At the ML-r2SCAN level, cubic IrLaP (1 0 0) (space group P2_13) shows an E_surf of 1.29 J m⁻².
At the ML-HSE06 level, the point defect Sb(In) in monoclinic Al2InSb3 (space group Cc) (remark: further charges may be stable) shows an ε(1+/0) − Ev of 0.79 eV.
At the ML model of the study of adsorption in HSE06 (starting from r2SCAN's structures) level, hexagonal HfLiO2 (0001) (space group P6_3/mmc) shows a ΔE_H* (HSE06) of -0.21 eV.
According to ML-r2SCAN, monoclinic PaCsOSe2 (1 0 -1) (space group P2_1/m) has an E_surf of 0.16 J m⁻².
According to ML-r2SCAN+rVV10, monoclinic Th2TlK3Te6 (space group C2/m) has a mh* of 0.85 m0.
At the ML-r2SCAN+rVV10 with HSE06 band edges level, WSe2(0001) [P6_3/mmc] covered by Na(100) [Im-3m] (remark: this method failed a lab check) shows an n-SBH of 0.37 eV.
According to ML-r2SCAN, orthorhombic ZnBaSe2 (space group Pnma) has a shear modulus of 19.7 GPa.
According to ML-r2SCAN+U, triclinic FeRbF6 (space group P-1) has a formation energy from the elements of -2.25 eV atom⁻¹.